# Neural-network predictions for real and hypothetical materials (not first-principles results)

ML-r2SCAN run on CuPtS2 in Pmmm finished: net magnetic moment = 0.000 μB/atom
ML-r2SCAN run on Al12Zr35N25 in C2/m finished: bulk over shear modulus = 1.55
ML-r2SCAN run on Nb5S4 in I4/m finished: reflectance (650 nm) = 54.6 %
ML-r2SCAN run on Zn4Pd2Co in R-3m finished: interband ε2 (3 eV) = 8.6
ML-r2SCAN+rVV10 run on CaCu3Bi3 in P63/m finished: cohesive energy with spin-orbit coupling = 3.03 eV/atom
ML-r2SCAN run on CsRhMo2O8 in P-3m1 finished: distance to the next conduction band = 0.10 eV
ML-r2SCAN+rVV10 run on cubic Co2MnSi (111)/cubic gold (110) finished: contact potential = -1.13 eV
ML-r2SCAN run on NiTeGa4 in P4/mmm finished: absorption of a small sphere in water (700 to 1350 nm) = 4.85 μm²/μm³